Estimated by a model fitted to DFT

| Compound | Space group | Case | Functional | Remark | Result |
|---|---|---|---|---|---|
| cubic diamond (C) | - | Li_i–S_C pair | estimated HSE06 | shallow levels aren't counted | transition level above valence band (0/-1) 4.69 eV |
| alpha-quartz SiO2 | P3221 | Mg on Si's site next to Re on Si's site | ML-estimated HSE06 | shallow levels aren't counted | transition level above valence band (0/-1) 3.39 eV |
| theta-Al2O3 | - | Zr_Al–F_O pair | ML-estimated HSE06 | shallow levels aren't counted | transition level above valence band (-1/-2) 6.05 eV |
| B4 ZnO | - | complex formed by Zn-site K and a Co interstitial | surrogate HSE06 | shallow levels aren't counted | transition level above valence band (+1/0) 1.87 eV |